Surrogate-model predictions

| compound | system | functional | migration barrier [eV] |
|---|---|---|---|
| monoclinic HfO2 | migration of the In interstitial, charge state +1 | estimated DFT (r2SCAN) | 2.17 |
| orthorhombic Si2N2O | migration of the C interstitial, charge state +2 | ML-hybrid DFT (HSE06) | 1.43 |